{"formula": "V₂SmGa₃", "sg": "Cm", "xc": "ML-DFT (r2SCAN)", "elastic modulus c66 [GPa]": 74.5}
{"formula": "Zr₃Ti₆Al₅Sb₇P", "sg": "Pm", "xc": "ML-DFT (r2SCAN)", "elastic modulus c66 [GPa]": 82.4}
{"formula": "Mg2CoIr5C2", "sg": "P4/mbm", "xc": "ML-DFT (r2SCAN)", "elastic modulus c66 [GPa]": 113.6}
{"formula": "DyVH₄O₉", "sg": "P-1", "xc": "ML-DFT (r2SCAN)", "elastic modulus c66 [GPa]": 21.7}
{"formula": "InNb₄Zn", "sg": "P4/mmm", "xc": "ML-DFT (r2SCAN)", "elastic modulus c66 [GPa]": 65.5}
{"formula": "Sr₆La₃Sb₃Mo₂O₂₄", "sg": "P-1", "xc": "ML-DFT (r2SCAN)", "elastic modulus c66 [GPa]": 59.2}
{"formula": "Mg₅NiAg₄", "sg": "P4/mmm", "xc": "ML-DFT (r2SCAN)", "elastic modulus c66 [GPa]": 59.7}
{"formula": "CoAg2Ge", "sg": "P4/mmm", "xc": "ML-DFT (r2SCAN)", "elastic modulus c66 [GPa]": 41.5}
{"formula": "Ba₄SiN₄", "sg": "P2₁/c", "xc": "ML-DFT (r2SCAN)", "elastic modulus c66 [GPa]": 19.2}
{"formula": "Sc3Al", "sg": "Immm", "xc": "ML-DFT (r2SCAN)", "elastic modulus c66 [GPa]": 58.2}
{"formula": "Mo₃ClF₅", "sg": "P1", "xc": "ML-DFT (r2SCAN)", "elastic modulus c66 [GPa]": 12.2}
{"formula": "PbCo2As2O8", "sg": "I41cd", "xc": "ML-r²SCAN+U", "elastic modulus c66 [GPa]": 42.5}
{"formula": "NbVGe₂As₂", "sg": "P4mm", "xc": "ML-DFT (r2SCAN)", "elastic modulus c66 [GPa]": 126.6}
{"formula": "SrLaNiMo₂O₈", "sg": "P4₂nm", "xc": "ML-r²SCAN+U", "elastic modulus c66 [GPa]": 89.1}
{"formula": "Pd5TlSe", "sg": "P4/mmm", "xc": "ML-DFT (r2SCAN)", "elastic modulus c66 [GPa]": 51.4}
{"formula": "CdAl₂Se₄", "sg": "I-42m", "xc": "ML-DFT (r2SCAN)", "elastic modulus c66 [GPa]": 36.9}